Compound	Symmetry	Theory	Result
LaNiIrO6	P312	ML-r²SCAN+U	separation of the two highest valence bands in the VBM spin channel 0.032 eV
Y$_{2}$Ti$_{3}$MoWN$_{12}$	I$\bar{4}$m2	ML-r2SCAN	imaginary dielectric function ε$_{2}$ (interband only) at 1 eV 7.7
CaCr$_{2}$O$_{6}$	C2/m	ML-r²SCAN+U	electron effective mass for density of states calculations 9.0 mₑ
InAs$_{1-x}$P$_{x}$ (x = 0.6875)/InAs$_{0.125}$P$_{0.5625}$Sb$_{0.3125}$ heterojunction on a (001) InP substrate	-	ML-HSE06 + SOC	predicted bandgap of the first layer 1.03 eV